| Compound | Space group | Functional | Mean sound speed [km/s] |
|---|---|---|---|
| ErSc3Sb4 | R3 | ML-r2SCAN | 2.77 |
| tetragonal La3Mg3Ga6CoPd6 | No. 123 | ML-r2SCAN | 2.16 |
| LaMgPdGe2 | I-4m2 | ML-r2SCAN | 3.14 |
| V24CoP2Ru4 | R32 | ML-r2SCAN | 4.01 |
| tetragonal Zr9ZnIn3Pd | No. 123 | ML-r2SCAN | 2.72 |
| hexagonal Hf4GaInAs2 | No. 187 | ML-r2SCAN | 2.73 |
| orthorhombic MgRb2GeSe4 | No. 23 | ML-r²SCAN+rVV10 | 1.82 |
| Sr2Pd2In | C2/c | ML-r2SCAN | 2.14 |